Machine-learning estimates, not calculations

crystal  functional  remark  work per unit area to separate the interface into two free surfaces [J/m^2]
tetragonal InGaP₂(112) [zincblende (110)] covered by cubic La(111)  estimated r2SCAN+rVV10  this method failed a lab check: work of separation  2.26
monoclinic TaSe₃(001) covered by L12 PaIr₃(110)  estimated r2SCAN+rVV10  -  2.33
TiSi₂(001) [Fddd] covered by hexagonal TiB₂(101̄1)  estimated r2SCAN+rVV10  -  3.46
Cmc21 Si2N2O(110) on Cmc21 Zn2PN3(100)  estimated r2SCAN+rVV10  -  2.7
Cmcm SrSn(010) on P-6m2 NbN(10-10)  estimated r2SCAN+rVV10  -  1.33
hexagonal TaSi₂(101̄0) covered by rhombohedral Ni₃C(101̄4)  estimated r2SCAN+rVV10  -  5.13
CsCl-type ErMg(110) covered by hexagonal Co(0001)  estimated r2SCAN+rVV10  -  3.34
cubic Ca₃SnO(100) covered by cubic SrMg(100)  estimated r2SCAN+rVV10  this method failed a lab check: work of separation  1.02
CrB-type NiB(010) covered by B2 YbIn(100)  estimated r2SCAN+rVV10  -  2.52
P-43n Ag3PO4(110) on F-43m ZnTe(110)  estimated r2SCAN+rVV10  -  0.78
trigonal Te(101̄0) covered by high-temperature BaGeO₃(001)  estimated r2SCAN+rVV10  -  0.43
P63/mmc WSe2(0001) on R-3 In6WO12(0001)  estimated r2SCAN+rVV10  -  0.39